1. intermetallic Pr<sub>2</sub>Rh<sub>3</sub>Al [R-3m]: ML-r2SCAN meta-GGA v<sub>l</sub> 4.55 km/s
2. ordered Sr<sub>0.5</sub>Ca<sub>0.5</sub>CuSi [P-3m1]: ML-r2SCAN meta-GGA v<sub>l</sub> 5.14 km/s
3. CaPt2GaSi [P1]: ML-r2SCAN meta-GGA v<sub>l</sub> 4.06 km/s
4. InSiAs3 [Pnma]: ML-r2SCAN meta-GGA v<sub>l</sub> 4.63 km/s